# Learned estimates of DFT results for possibly hypothetical materials (not first-principles results)

We ran ML-BEEF-vdW, on RPBE's structures on the (310) facet of PtCo4Fe (space group C2/m) and found that its adsorption energy of H by BEEF-vdW is -0.4 eV. We ran ML-r²SCAN on Ga2Zn2YSr (space group P-3m1) and found that its shear modulus is 46 GPa. We ran ML-r2SCAN+rVV10 on rhombohedral NiBr2(0001) on a palmierite-type Ba3P2O8(0001) substrate (remark: this method failed a lab check) and found that its work of separation is 0.3 J/m². We ran an ML model of the study of a defect (r2SCAN, against HSE06's band edges) on interstitial Zn in Mg3ZnW3O13 (space group Pm-3m) (remark: further charges may be stable) and found that its defect's formation energy in mid-gap, under the growth that favours it is 0.3 eV. When H6C9Br2Cl (space group P21/c) is calculated with ML-r2SCAN+rVV10, the bulk modulus is 13 GPa. When Zr3Si2 in contact with N-terminated diamond(100) is calculated with ML-r2SCAN with HSE06 band edges (remark: this method failed a lab check), the electron barrier is 3.5 eV. When a V(S) center in AlBe2CuS4 (space group Pc) is calculated with ML-DD-RSH-CAM (remark: further charges may be stable), the transition level above valence band (0/-1) is 3.6 eV. We ran ML-HSE06+SOC on the AlP0.625As0.375/Al0.9375Ga0.0625As0.375P0.625 heterojunction, pseudomorphic on GaAs(001) (remark: this method failed a lab check) and found that its hole barrier from the first layer into the second is 0.0 eV. When the FeZr–amorphous Al2O3 interface is calculated with ML-r²SCAN (remark: a learned potential made the glass), the unrelaxed work of separation is 3.0 J/m². We ran ML-r²SCAN on the crystalline NiRh–amorphous ZrO2 interface, interfacial oxygen 2 nm⁻² (remark: a learned potential made the glass) and found that its unrelaxed work of separation is 1.9 J/m². We ran ML-r²SCAN on LuOF (space group Pnma) (300 K) and found that its isotopically pure lattice thermal conductivity is 5 W/(m K). When HgAsS2Br (space group Pnma) is calculated with ML-HSE06, the estimated band gap is 2.1 eV. We ran ML-r²SCAN on Mg4SSe3 (space group R3m) and found that its electronic permittivity by r2SCAN is 4.1. We ran ML-r2SCAN+rVV10 with HSE06 band edges on Ti on Ag's site in BaAgScSe3 (space group P21/m) (in the growth that favours it most) (remark: further charges may be stable) and found that its formation energy with Fermi level in mid gap is 1.8 eV. When Lu3GeO2 (space group Immm) is calculated with ML-r²SCAN, the estimated band gap is 0.0 eV. When Cr3CoMg2S8 (space group R-3m) is calculated with ML-r²SCAN, the shear modulus is 37 GPa.